Estimated by a model fitted to DFT

[estimated r²SCAN+rVV10] film of TaAs(103) on BiAlO3(11-20) (remark: this method failed a lab check: work of separation): work per unit area to separate the interface into two free surfaces = 1.35 J/m^2
[estimated r²SCAN+rVV10] Cmcm HfTe5(010) on R-3m RbYS2(11-20) (remark: this method failed a lab check: work of separation): work per unit area to separate the interface into two free surfaces = 0.32 J/m^2
[estimated r²SCAN+rVV10] P21/m Pt6Si5(001) on P63/mmc NiAs(10-10): work per unit area to separate the interface into two free surfaces = 1.88 J/m^2
[estimated r²SCAN+rVV10] interface between Zn(0001) and Si-terminated Ti3SiC2(0001) (312 MAX type) (remark: this method has passed no lab check, and failed one on pairs that react): reversible work per unit area to separate the interface into two free surfaces = 1.71 J/m^2